Machine-learning estimates, not calculations

Compound, Functional, Remark, Interfacial work of separation [J/m²]
film of lanthanum tristannide (111) on zinc oxide (0001)A, ML-estimated r2SCAN+rVV10, this method failed a lab check: work of separation, 2.54
film of boron oxide (01-11) on AlInAs2 (100) [zincblende (110)], ML-estimated r2SCAN+rVV10, -, 0.25
film of ditantalum boride (101) on iron palladium (101), ML-estimated r2SCAN+rVV10, -, 4.14
R-3c Ni3C(01-12) on P63/mmc Tc(0001), ML-estimated r2SCAN+rVV10, -, 4.57
P6/mmm ZrB2(11-20) on C2/c SrAl4O7(110), ML-estimated r2SCAN+rVV10, this method failed a lab check: work of separation, 2.57
film of titanium aluminide (110) on indium phosphide (110), ML-estimated r2SCAN+rVV10, this method failed a lab check: work of separation, 1.92
film of titanium hydride (101) on copper gallium diselenide (101), ML-estimated r2SCAN+rVV10, this method failed a lab check: work of separation, 1
film of titanium silicon carbide (0001) on thorium monotelluride (111), ML-estimated r2SCAN+rVV10, -, 3.23
Cmcm VB(111) on Cmcm YSi(001), ML-estimated r2SCAN+rVV10, -, 2.59
P63/mmc SrAgP(10-12) on P4/nmm LaCuOSe(102), ML-estimated r2SCAN+rVV10, -, 1.07
R-3m RbLaSe2(10-14) on F-43m GaP(110), ML-estimated r2SCAN+rVV10, -, 0.39
film of magnesium silicon arsenide (001) on potassium telluride (110), ML-estimated r2SCAN+rVV10, -, 0.58
film of TiTc (110) on ruthenium (10-10), ML-estimated r2SCAN+rVV10, -, 5.63
film of yttrium diboride (11-20) on ZrMo2 (100), ML-estimated r2SCAN+rVV10, -, 3.82
P4/nmm PrOCl(001) on R-3m CuCrO2(1-102), ML-estimated r2SCAN+rVV10, -, 0.54
film of hafnium disulfide (0001) on silicon carbide (110) (F-43m), ML-estimated r2SCAN+rVV10, -, 0.44
film of zirconium disilicide (021) on SrCuAs (11-20), ML-estimated r2SCAN+rVV10, this method failed a lab check: work of separation, 1.42
film of barium aluminate (0001) on gallium antimonide (100), ML-estimated r2SCAN+rVV10, -, 0.81
film of Fe3Al2Si4 (001) on SrSn2As2 (0001), ML-estimated r2SCAN+rVV10, -, 1.31
I4/mmm Mn2Au(001) on Amm2 BaTiO3(100), ML-estimated r2SCAN+rVV10, this method failed a lab check: work of separation, 1.95
film of hexagonal cobalt (0001) on monoclinic molybdenum dioxide (100), ML-estimated r2SCAN+rVV10, -, 2.1
film of copper (111) on barium trisulfide (001), ML-estimated r2SCAN+rVV10, this method failed a lab check: work of separation, 1.58
film of cubic cesium lead bromide (100) on gallium arsenide (100), ML-estimated r2SCAN+rVV10, -, 0.64
P21/m ZrTe3(001) on I4/mmm In(101), ML-estimated r2SCAN+rVV10, -, 0.59